# Estimates from a network trained on simulations for real and hypothetical materials

Within an ML model of a learned potential, glassy Ge12Sb20Te68 is found to have a dens. of 5.79 g/cc.

glassy As26Ge10Se64 was studied in an ML model of a learned potential, where its dens. equals 4.11 g/cc.

glassy 40.4Al2O3–35.1La2O3–24.6SiO2 (mol%) was studied in an ML model of a learned potential, where its dens. equals 4.41 g/cc.

glassy Sb27Si7Se66 was studied in an ML model of a learned potential, where its dens. equals 4.72 g/cc.

amorphous As51Si10Se39 was studied in an ML model of a learned potential, where its dens. equals 3.98 g/cc.

glassy Sr0.52Si0.34Al0.14O0.75N0.44 was studied in an ML model of a learned potential, where its dens. equals 3.82 g/cc.

amorphous As65Al31Mg4 oxynitride with 36% N was studied in an ML model of a learned potential, where its dens. equals 3.85 g/cc.

Within an ML model of a learned potential, amorphous Te11Si11S44Se34 is found to have a dens. of 3.14 g/cc.

glassy 47.2MgO–40.4SiO2–12.4Al2O3 (mol%) was studied in an ML model of a learned potential, where its dens. equals 2.68 g/cc.

Within an ML model of a learned potential, glassy Ge30S58Ga12 is found to have a dens. of 3.22 g/cc.

Within an ML model of a learned potential, amorphous Si50La36Sr14 oxide is found to have a dens. of 4.28 g/cc.

glassy 60.5MgO–23.5La2O3–16SiO2 (mol%) was studied in an ML model of a learned potential, where its dens. equals 4.58 g/cc.

Within an ML model of a learned potential, amorphous Sb48S52 is found to have a dens. of 4.30 g/cc.

amorphous Mg61Si39 oxynitride with 38% N was studied in an ML model of a learned potential, where its dens. equals 2.85 g/cc.

amorphous Si–Al–Ti–O–N (30.6 at.% Si, 2.7 at.% Al, 1 at.% Ti, 62.4 at.% O and 3.3 at.% N) was studied in an ML model of a learned potential, where its dens. equals 2.26 g/cc.

Within an ML model of a learned potential, amorphous Mg44Si32Al15Ta9 oxide is found to have a dens. of 3.37 g/cc.

glassy Si0.51Mg0.35Ta0.14O1.522N0.132 was studied in an ML model of a learned potential, where its dens. equals 3.51 g/cc.

amorphous As24Ge20Ga56 was studied in an ML model of a learned potential, where its dens. equals 4.85 g/cc.

amorphous Sc49Si43Ti8 oxide was studied in an ML model of a learned potential, where its dens. equals 3.05 g/cc.

Within an ML model of a learned potential, glassy 51Ga2O3–49Y2O3 (mol%) is found to have a dens. of 4.72 g/cc.

glassy Ga14Sb14Te72 was studied in an ML model of a learned potential, where its dens. equals 5.71 g/cc.

Within an ML model of a learned potential, glassy Ge34Se42Te24 is found to have a dens. of 4.57 g/cc.

Within an ML model of a learned potential, amorphous Al62Y38 oxynitride with 10% N is found to have a dens. of 3.91 g/cc.

amorphous Ga52Al48 oxide was studied in an ML model of a learned potential, where its dens. equals 3.69 g/cc.